Approximate values from a learned model for real and hypothetical materials.

We ran ML-r2SCAN+rVV10 on a two-layer SnSb2Te4 slab (remark: this method failed a lab check) and found that its W_sep is 0.326 J m⁻².